Machine-learning estimates, not calculations

formula  space group  case  method  remark  (-/2-) CTL above the VBM [eV]
HfO2  Pca21  Mo on Hf's site next to S on O's site  ML-estimated HSE  shallow levels aren't counted  4.96